Properties predicted by machine learning for known or invented materials (not simulated directly).

SrSnO3–Ba0.5Sr0.5TiO3 heterointerface grown on CaZrO3(001)
functional: an ML model of a dielectric-dependent hybrid with spin–orbit coupling
remark: this method failed a lab check
hole barrier from the first layer into the second: -1.06 eV

Sc2Si4O11 (P-1)
functional: ML-r2SCAN+U
remark: without LO-TO splitting
highest zone-center phonon: 1186 cm-1

rhombohedral Na4TaNb3O12 (sodium tantalum niobium oxide) (R3), niobium-on-tantalum antisite (Nb(Ta)), in the growth that favours it most
functional: ML-r2SCAN with HSE06 band edges
remark: further charges may be stable
formation energy with Fermi level in mid gap: 0.39 eV

monoclinic Cd3S4I2 (C2/c), cadmium vacancy (V(Cd))
functional: ML-r2SCAN+rVV10 with HSE06 band edges
remark: further charges may be stable
transition level above valence band (+1/0): 0.25 eV

monoclinic LiB2N2H11 (P2_1/c), nitrogen-on-hydrogen antisite (N(H))
functional: ML-r2SCAN with HSE06 band edges
remark: further charges may be stable
transition level above valence band (0/-1): 5.52 eV

monoclinic La24ZnZr7O48 (lanthanum zinc zirconium oxide) (Cm)
functional: ML-HSE06
predicted band gap: 1.10 eV

rhombohedral PrAlO3 (01-12)/PbHfO3 (110) [Pm-3m] interface
functional: ML-r2SCAN+rVV10
remark: this method failed a lab check
work of separation: 2.48 J/m²

triclinic LiSi3BO8 (P-1), palladium at the oxygen position (Pd(O)), in the growth that favours it most
functional: ML-r2SCAN with HSE06 band edges
remark: further charges may be stable
formation energy with Fermi level in mid gap: 3.31 eV